According to ML-r2SCAN+rVV10, Si–Al–P–O glass (16.5 at.% Si, 12 at.% Al, 5.8 at.% P and 65.6 at.% O) (remark: a learned potential made the glass) has a cation coordination number (mean) of 4.06.
At the ML-r2SCAN+rVV10 level, amorphous Al61P19Mg20 oxide (remark: a learned potential made the glass) shows a cation coordination number (mean) of 4.47.
At the ML-r2SCAN+rVV10 level, Ga–Zn–La–O glass (17.4 at.% Ga, 16.9 at.% Zn, 9.1 at.% La and 56.6 at.% O) (remark: a learned potential made the glass) shows a cation coordination number (mean) of 4.79.
According to ML-r2SCAN+rVV10, Hf–W–La–P–O glass (22.6 at.% Hf, 5.1 at.% W, 2.9 at.% La, 1.3 at.% P and 68.1 at.% O) (remark: a learned potential made the glass) has a cation coordination number (mean) of 6.14.
According to ML-r2SCAN+rVV10, Al–Lu–O glass (21.2 at.% Al, 18.8 at.% Lu and 60 at.% O) (remark: a learned potential made the glass) has a cation coordination number (mean) of 5.20.
According to ML-r2SCAN+rVV10, In–Sn–Hf–Zn–O glass (13 at.% In, 10.8 at.% Sn, 10.5 at.% Hf, 1.8 at.% Zn and 63.9 at.% O) (remark: a learned potential made the glass) has a cation coordination number (mean) of 5.87.
According to ML-r2SCAN+rVV10, amorphous Ge51Al37Hf12 oxide (remark: a learned potential made the glass) has a cation coordination number (mean) of 4.69.
According to ML-r2SCAN+rVV10, Hf–Al–B–O–N glass (24.5 at.% Hf, 10.8 at.% Al, 4.8 at.% B, 34.7 at.% O and 25.1 at.% N) (remark: a learned potential made the glass) has a cation coordination number (mean) of 5.21.
According to ML-r2SCAN+rVV10, Hf–In–Te–O glass (20.4 at.% Hf, 7.6 at.% In, 6.6 at.% Te and 65.4 at.% O) (remark: a learned potential made the glass) has a cation coordination number (mean) of 5.77.
At the ML-r2SCAN+rVV10 level, amorphous Nb56Ti23Si13Te8 oxide (remark: a learned potential made the glass) shows a cation coordination number (mean) of 5.19.
According to ML-r2SCAN+rVV10, amorphous In57Zn35W8 oxide (remark: a learned potential made the glass) has a cation coordination number (mean) of 5.16.
According to ML-r2SCAN+rVV10, In–Zn–Sn–Ge–O glass (20.4 at.% In, 9.6 at.% Zn, 5.2 at.% Sn, 4.8 at.% Ge and 60.1 at.% O) (remark: a learned potential made the glass) has a cation coordination number (mean) of 5.24.
According to ML-r2SCAN+rVV10, amorphous Si83Ca11Se6 oxide (remark: a learned potential made the glass) has a cation coordination number (mean) of 4.17.
At the ML-r2SCAN+rVV10 level, Nb–Ge–Zn–O glass (20.9 at.% Nb, 5.4 at.% Ge, 5.4 at.% Zn and 68.4 at.% O) (remark: a learned potential made the glass) shows a cation coordination number (mean) of 5.17.
According to ML-r2SCAN+rVV10, amorphous Zr93La7 oxide (remark: a learned potential made the glass) has a cation coordination number (mean) of 6.61.
According to ML-r2SCAN+rVV10, Ge–Ti–Al–O glass (17.3 at.% Ge, 10 at.% Ti, 7.3 at.% Al and 65.5 at.% O) (remark: a learned potential made the glass) has a cation coordination number (mean) of 4.55.
According to ML-r2SCAN+rVV10, P–Al–O–N glass (28.9 at.% P, 3.2 at.% Al, 49.6 at.% O and 18.3 at.% N) (remark: a learned potential made the glass) has a cation coordination number (mean) of 4.02.
At the ML-r2SCAN+rVV10 level, Nb–B–Al–O glass (18.8 at.% Nb, 7.1 at.% B, 6.5 at.% Al and 67.5 at.% O) (remark: a learned potential made the glass) shows a cation coordination number (mean) of 4.79.
According to ML-r2SCAN+rVV10, amorphous Ni57Ga27Si16 oxide (remark: a learned potential made the glass) has a cation coordination number (mean) of 4.50.
According to ML-r2SCAN+rVV10, amorphous B41Si37Sr22 oxide (remark: a learned potential made the glass) has a cation coordination number (mean) of 4.32.
According to ML-r2SCAN+rVV10, Al–Sr–Hf–O glass (20.6 at.% Al, 10.9 at.% Sr, 8.9 at.% Hf and 59.6 at.% O) (remark: a learned potential made the glass) has a cation coordination number (mean) of 5.35.
At the ML-r2SCAN+rVV10 level, Al–Si–Ge–O glass (17.4 at.% Al, 14.5 at.% Si, 4.3 at.% Ge and 63.8 at.% O) (remark: a learned potential made the glass) shows a cation coordination number (mean) of 4.22.
According to ML-r2SCAN+rVV10, amorphous B58Mo42 oxide (remark: a learned potential made the glass) has a cation coordination number (mean) of 4.13.
At the ML-r2SCAN+rVV10 level, Te–Sr–O–N glass (27.4 at.% Te, 14.8 at.% Sr, 34.1 at.% O and 23.7 at.% N) (remark: a learned potential made the glass) shows a cation coordination number (mean) of 4.81.